Estimates, from a fitted model

For each compound: ML-estimated bandgap [eV]; ML-estimated volume per atom [Å³]
Bi<sub>0.25</sub>Sb<sub>0.75</sub>TeCl | 0.95 30.9
NdSCl | 2.90 23.5
Al0.97In0.03N | 5.65 10.58
SrMnTi<sub>2</sub>O<sub>6</sub> | 2.13 11.38
La<sub>2</sub>Pt<sub>2</sub>O<sub>7</sub> | 1.61 13.21
CsSn<sub>0.1</sub>Ge<sub>0.9</sub>Br<sub>3</sub> (R3m) | 2.38 36.2
LiVH<sub>2</sub>I<sub>1.9</sub>Cl<sub>0.1</sub>O<sub>9</sub> (P2<sub>1</sub>) | 2.99 12.62
CuGd(PSe3)2 | 1.83 24.0
Mg<sub>0.1</sub>Ga<sub>0.9</sub>Sb<sub>0.8</sub>Te<sub>0.2</sub> | 0.93 28.6
SrTi<sub>0.03</sub>Ge<sub>0.97</sub>CdS<sub>4</sub> | 3.07 24.5
NaScS₂O₆ (Pnma) | 5.78 13.68
Cs<sub>3</sub>Tm<sub>2</sub>Bi<sub>4</sub>Cl<sub>13</sub> | 1.91 33.3
V<sub>2</sub>SnFe<sub>3</sub>P<sub>9</sub>O<sub>33</sub> | 2.35 12.54
Hf<sub>0.95</sub>Fe<sub>0.05</sub>S<sub>2</sub> (P-3m1) | 1.89 22.1
FeLi$_{8}$Ca$_{2}$TeN$_{4}$ | 1.72 13.73
Cs<sub>0.2</sub>KNa<sub>0.8</sub>S | 3.17 27.8
V1.8As0.2O5 (Pmmn) | 2.16 12.84
CsKFeNiCl<sub>7</sub> | 2.15 26.1
Mg2AsN3 | 4.01 11.85
HgAgTaS<sub>4</sub> | 1.49 21.7
ordered Ce<sub>2</sub>Te<sub>1.75</sub>S<sub>1.25</sub> | 1.24 29.5
SrS<sub>0.25</sub>Se<sub>0.75</sub> | 3.82 29.5
CsRb(PS<sub>4</sub>)<sub>2</sub> | 3.01 28.3
BaNaGaF6 | 8.51 14.29